Approximate values from a learned model for materials that may not exist

crystal, symmetry, theory, remark, result
Ca1 Te4 Y2, "P2/m, no. 10", ML-r2SCAN+rVV10, without LO-TO splitting, ω_max(Γ) 204 cm⁻¹
1L h-BN in contact with NbN(100), -, ML-r2SCAN+rVV10, -, unrelaxed interfacial cleavage energy 0.5 J/m²